ML estimates for possibly hypothetical materials.

We ran ML-r2SCAN on the (112) orthorhombic Li2Zn3As3 surface (Pmmm) and found that its adsorption energy of F by r2SCAN is -1.1 eV.

When the (110) surface of ZrS2Sn (Fm-3m) is calculated with an ML model of the study of adsorption in HSE06 (starting from r2SCAN's structures), the adsorption energy of H by HSE06 is 0.1 eV.

When the (001) monoclinic ordered ZrGe0.125Si0.875 surface (C2) is calculated with ML-RPBE, the adsorption energy of N by RPBE is -1.1 eV.

When the (10-10) surface of PrNiZnAl3 (P-6m2) is calculated with ML-RPBE, the adsorption energy of C by RPBE is 2.3 eV.

When the (21-34) rhombohedral Sr2Hf7O16 surface (R-3) is calculated with an ML model of the study of adsorption in HSE06 (starting from r2SCAN's structures), the adsorption energy of O by HSE06 is 2.5 eV.

We ran ML-RPBE on the (100) orthorhombic Y2Mo3O12 surface (Pbcn) and found that its adsorption energy of H by RPBE is 0.9 eV.

We ran an ML model of the study of adsorption in HSE06+D4 (starting from r2SCAN+rVV10's structures) on the (001) orthorhombic Cu5Pd8Se10 surface (Imma) and found that its adsorption energy of S by HSE06+D4 is 0.1 eV.

We ran an ML model of the study of adsorption in HSE06+D4 (starting from r2SCAN's structures) on the (100) surface of wakefieldite (YVO4) and found that its adsorption energy of H by HSE06+D4 is -0.1 eV.